At the ML-r2SCAN+rVV10 level, a-N67Ti33 (2.300 g/cc) (remark: a learned potential made the glass) shows a Young's modulus of 167 GPa. According to ML-r2SCAN+rVV10, a-WO3-SiO2 (molar ratio 84:16) (remark: a learned potential made the glass) has a Young's modulus of 39.6 GPa. According to ML-r2SCAN+rVV10, amorphous Al17In15Te68 (remark: a learned potential made the glass) has a Young's modulus of 24.0 GPa. According to ML-r2SCAN+rVV10, a-Te69Zr17Ge14 (remark: a learned potential made the glass) has a Young's modulus of 24.4 GPa.